Cr(SeO3)I in Pnma / ML-r2SCAN+rVV10 / estimated band gap: 1.76 eV
FeTiB glass (atomic ratio Fe:Ti:B = 61:15:24) / ML-r2SCAN (remark: a learned potential made the glass) / formation energy per atom (E_form): -0.08 eV atom⁻¹
Tm3Sb in P4_2/n / ML-r2SCAN+rVV10 / elastic shear modulus: 35.2 GPa
ZrTi2O5 in C2/c / ML-r2SCAN+U / hole effective mass: 7.7 m_e
Ag(001) bonded to M′-fergusonite-structured YTaO4(010) / ML-r2SCAN+rVV10 with HSE06 band edges / Schottky barrier to the conduction band: 1.03 eV
Al–Ga–W–O glass (17.3 at.% Al, 14.4 at.% Ga, 5.2 at.% W and 63.1 at.% O) / ML-r2SCAN+rVV10 (remark: a learned potential made the glass) / Young's modulus E: 104 GPa
Ga(010) bonded to N-ended ε-Fe2N-structured Ta2N(11−21) / ML-r2SCAN+rVV10 (remark: this method failed a lab check) / W_sep: 1.77 J m⁻²
SrSnO3(001)/BaHfN2(001) heterojunction / ML-r2SCAN+rVV10 with HSE06 band edges / valence band lineup (SrSnO3 measured from BaHfN2): -3.11 eV
Al–Ba–P–O glass (24.9 at.% Al, 10.4 at.% Ba, 4.8 at.% P and 59.8 at.% O) / ML-r2SCAN (remark: a learned potential made the glass) / ε(0): 9.2
BiPaON2 in P2_1/c / ML-HSE06 / estimated band gap: 2.29 eV
Ni5AuMg2(112) surface in P-4m2 / ML-r2SCAN / work function Φ: 4.34 eV
Y4Pt3Ga(010) surface in Pmm2 / ML-BEEF-vdW, on RPBE's structures / BEEF-vdW adsorption energy of OH: -1.95 eV
Cr4Cu12Ga in P4_2/nmc / ML-r2SCAN / estimated band gap: 0.00 eV
R-3m AgScO2(01-12) on I-42d MgGeP2(110) / ML-r2SCAN+rVV10 (remark: this method failed a lab check) / W_sep: 1.09 J m⁻²
Sr–Al–O glass (33.1 at.% Sr, 13.5 at.% Al and 53.4 at.% O) / ML-HSE06 (remark: a learned potential made the glass) / estimated electronic gap counting tail states: 4.24 eV
MnSnF4 in P-1, (1-22) surface, from the bulk band edges / ML-HSE06 / VBM depth below vacuum: 6.60 eV
MnCuP(0001) surface in P-3m1 / ML-RPBE / E_ads(C) from RPBE: 3.75 eV
C12H24MnN10S10 in P-1 / ML-r2SCAN+rVV10 / CBM effective mass: 10.1 m_e
CuAu5Bi in P31m / ML-r2SCAN / bulk modulus K: 115 GPa
interface of GaAs with ZnTe0.1875Se0.8125 on Zn0.8125Mg0.1875Se(001) / ML-HSE06 with spin–orbit coupling (remark: this method failed a lab check) / conduction band lineup (ZnSe0.8125Te0.1875 measured from GaAs): 0.21 eV
Y3Ho5Ag3Sb2Pd3 in Pnma, (102) surface / ML-r2SCAN+rVV10 / E_surf: 1.37 J m⁻²
GeSiAsTeSe glass (atomic ratio Ge:Si:As:Te:Se = 12:30:8:45:5) / ML-r2SCAN+D3 (remark: a learned potential made the glass) / formation energy per atom (ΔEf): 0.02 eV atom⁻¹
PdGa2 in Fm-3m / ML-r2SCAN+rVV10 / heat of formation: -0.44 eV atom⁻¹
NiAl(110) on C-ended W2C(110) (ζ-Fe2N structure) / ML-r2SCAN+rVV10 (remark: this method failed a lab check) / W_sep: 2.81 J m⁻²